{"compound": "BAs(001)/HfSi2 interface", "method": "ML-r2SCAN meta-GGA", "interfacial energy γ [J m-2]": 0.70}
{"compound": "Al0.5625Ga0.4375As/GaAs0.75Sb0.25 on GaAs(110)", "method": "ML-HSE06 + SOC", "remark": "this method failed a lab check", "valence-band offset (Al0.5625Ga0.4375As minus GaAs0.75Sb0.25) [eV]": -0.74}
{"compound": "amorphous As49Ge24S27", "method": "ML-r²SCAN+rVV10", "remark": "a learned potential made the glass", "formation energy per atom [eV atom⁻¹]": -0.02}
{"compound": "tetragonal Zr3Hf4GeS16", "space_group": "P-42m", "method": "ML-HSE06 hybrid DFT", "heat of formation [eV atom⁻¹]": -1.54}
{"compound": "tetragonal SnCdRb2Se4(110)", "space_group": "I-42m", "method": "ML-r²SCAN+rVV10", "ionization potential (IP) [eV]": 3.57}
{"compound": "tetragonal AgPt6Ta(101)", "space_group": "P42/n", "method": "ML-BEEF-vdW, on RPBE's structures", "ΔE_CH3* (BEEF-vdW) [eV]": 0.47}
{"compound": "orthorhombic AcFrO2", "space_group": "Cmcm", "system": "O-site F (F_O)", "method": "ML-HSE06 hybrid DFT", "remark": "further charges may be stable", "ε(0/1+) − Ev [eV]": 3.64}
{"compound": "cubic InNi4Zn", "space_group": "F-43m", "system": "Ni and In on each other's sites, charge: 0", "method": "ML-r2SCAN meta-GGA", "defect formation energy E_form of a closely spaced antisite pair [eV]": 0.81}
{"compound": "51.7Al2O3–20.7Nb2O5–27.6HfO2 glass (mol%)", "method": "ML-r²SCAN+rVV10", "remark": "a learned potential made the glass", "elastic modulus [GPa]": 136}
{"compound": "Ge34Te17Se49 glass", "method": "ML-r²SCAN with HSE06's shift", "remark": "a learned potential made the glass; this method failed a lab check", "predicted optical band gap Eg from the Tauc plot [eV]": 1.04}
{"compound": "In0.75Al0.1875Ga0.0625As–CdS0.3125Se0.6875 heterointerface, (001) orientation, at the in-plane lattice constant of AlP0.25Sb0.75", "method": "ML-HSE06 + SOC", "remark": "this method failed a lab check", "conduction-band offset (CdS0.3125Se0.6875 minus In0.75Al0.1875Ga0.0625As) [eV]": -0.05}
{"compound": "amorphous Nb0.9Al0.1O2.4 gate dielectric on InGaSb2", "method": "ML-r²SCAN with hybrid band edges", "remark": "a learned potential made the glass; this method failed a lab check", "conduction-band offset (Nb0.9Al0.1O2.4 minus InGaSb2) [eV]": 1.44}
{"compound": "Ccce AuSn4(010) on P4/nmm LaCuOS(001)", "method": "ML-r²SCAN+rVV10", "remark": "this method failed a lab check", "interfacial work of separation [J m-2]": 1.18}
{"compound": "rhombohedral LaSbO3", "space_group": "R3m", "method": "ML-r2SCAN meta-GGA", "electronic part of the relative permittivity at the r²SCAN level": 3.77}
{"compound": "Si0.46875Ge0.53125–MgS0.125Se0.875 heterointerface, (110) orientation, at the in-plane lattice constant of GaAs", "method": "ML-HSE06 + SOC", "remark": "this method failed a lab check", "valence-band offset (Si0.46875Ge0.53125 minus MgS0.125Se0.875) [eV]": 2.07}
{"compound": "orthorhombic W6Sn10Ga5Al3", "space_group": "Cmmm", "method": "ML-r2SCAN meta-GGA", "shear modulus [GPa]": 78}
{"compound": "Cr(110) deposited on Ta-terminated CuAl2-structured Ta2B(001)", "method": "ML-r²SCAN+rVV10", "remark": "this method failed a lab check", "interfacial work of separation [J m-2]": 4.64}
{"compound": "ZnTe", "space_group": "F-43m", "system": "I on Te's site", "method": "ML-r²SCAN+rVV10 with HSE06 band edges", "remark": "further charges may be stable", "ε(0/1+) − Ev [eV]": 2.28}
{"compound": "amorphous Zn42In42Sn16 oxide", "method": "ML-r2SCAN meta-GGA", "remark": "a learned potential made the glass", "static relative permittivity εr": 15.1}
{"compound": "Ti3Nb3Ge5", "space_group": "C2/m", "system": "(20-1) surface", "method": "ML-r2SCAN meta-GGA", "E_surf [J m-2]": 1.80}
{"compound": "V3Ni on amorphous ZrO2 with 2 O/nm² between them", "method": "ML-r2SCAN meta-GGA", "remark": "a learned potential made the glass; this method failed a lab check", "effective work function of the metal on the dielectric [eV]": 3.97}
{"compound": "CdS(0001)/NiSb2 interface", "method": "ML-r2SCAN meta-GGA", "interfacial energy γ [J m-2]": 0.70}
{"compound": "amorphous Sn50Ga19Zn19Nb12 oxide", "method": "ML-r²SCAN+rVV10", "remark": "a learned potential made the glass", "density (d) [g cm⁻³]": 6.02}
{"compound": "tetragonal CuIrBa2N(112)", "space_group": "P4/mmm", "method": "ML-RPBE", "OH adsorption energy (RPBE) [eV]": -1.34}
{"compound": "hexagonal Zn4MgSc(10-11)", "space_group": "P6/mmm", "method": "ML-RPBE", "ΔE_H (RPBE) [eV]": -0.16}
{"compound": "cubic ScSiO3", "space_group": "Pm-3m", "method": "ML-HSE06 hybrid DFT", "predicted band gap [eV]": 0.18}
{"compound": "triclinic Ru8CaSr7F48", "space_group": "P-1", "system": "migration of the F vacancy, ion charge: -1, path: the easiest", "method": "ML-r²SCAN on a learned potential's paths", "activation energy for migration [eV]": 0.53}
{"compound": "Pd(001) on TiSi2(010) (C49 structure)", "method": "ML-r²SCAN+rVV10", "remark": "this method failed a lab check", "interfacial work of separation [J m-2]": 4.52}
{"compound": "Ag3RuF7", "space_group": "Cm", "method": "ML-r2SCAN meta-GGA", "ε(0)": 9.2}
{"compound": "tetragonal ordered Mg2.5Zn0.5Au2", "space_group": "P4/mmm", "method": "ML-r2SCAN meta-GGA", "ħω_p [eV]": 8.07}
{"compound": "monoclinic ScLiCsBO4", "space_group": "Cc", "method": "ML-r2SCAN meta-GGA", "ε(0)": 8.9}
{"compound": "triclinic WTaFrO5F2", "space_group": "P1", "method": "ML-HSE06 hybrid DFT", "predicted band gap [eV]": 4.24}